Estimates, from a fitted model

Table. ML-estimated band gap [eV].
FeO₈V₂Y: 2.0
HgCl₁.₉₈O₀.₀₂: 4.2
Cs₂AgBiBr₅.₄₆I₀.₅₄: 2.2
CuO₁₂Si₄Y₂: 3.8
Pd₃Rb₂S₄: 1.7
Cd₀.₉₈Zn₀.₀₂Ga₂O₄: 3.5
BrH₈N₄P: 5.2
Cu₂P₂S₆Zn: 2.5
CdN₂C₂O₀.₁S₁.₉: 4.0
CuO₁₃Se₄: 2.9
Mg0.53Ni1.47SiO4: 4.5
Ba₂Mg₀.₀₅Hg₀.₉₅S₅: 2.4
Na3Cd2S8In3: 2.8
CoCu₄Ge₂S₇: 1.5
Rb1.85Li0.15WO4 (Pnma): 5.5
Ba(OH)Br (barium hydroxide bromide): 5.8